Approximate values from a learned model for known or invented materials

formula & space group & case & theory & remark & result \\
\hline
Hf₃GeO₈ & #121 & Gd_Hf center, defect formation energy minimized over growth conditions & ML-r2SCAN with HSE06 band edges & further charges may be stable & formation energy for EF in the middle of the band gap -0.69 eV \\
CuHg2InS4 & Pmn21 & Fe on Cu's site, in the growth that favours it most & ML-r2SCAN with HSE06 band edges & further charges may be stable & formation energy for EF in the middle of the band gap -0.11 eV \\
Al₂PbSe₂S₂ & #66 & Se_Pb center, defect formation energy minimized over growth conditions & ML-r2SCAN with HSE06 band edges & further charges may be stable & formation energy for EF in the middle of the band gap 1.22 eV \\
Co₇GaCr₈Mn₈O₃₂ & #4 & Oᵢ center & an ML model of the study of a defect (r2SCAN, against HSE06's band edges) & further charges may be stable & defect formation energy for a midgap Fermi level, minimized over the allowed atomic chemical potentials 2.52 eV \\